InAuPdBa (R3m, #160) was studied in ML-r²SCAN, where its lowest plasma frequency equals 2.60 eV. Within ML-r²SCAN, Cu3IrHf2 (P4mm, #99) is found to have a lowest plasma frequency of 2.10 eV. Ti2Zr3 (R-3m) was studied in ML-r²SCAN, where its lowest plasma frequency equals 2.86 eV. Within ML-r²SCAN, Ru3La5Ge2 (P4mm, #99) is found to have a lowest plasma frequency of 1.39 eV. Within ML-r²SCAN, IrCu3Ta4 (P4/mmm, #123) is found to have a lowest plasma frequency of 3.04 eV. RhY3C4 (C2/m, #12) was studied in ML-r²SCAN, where its lowest plasma frequency equals 1.69 eV. Within ML-r²SCAN, ZnNiBa (P-62m, #189) is found to have a lowest plasma frequency of 2.64 eV. Within ML-r²SCAN, Sc2Sr6S (R-3, #148) is found to have a lowest plasma frequency of 1.05 eV.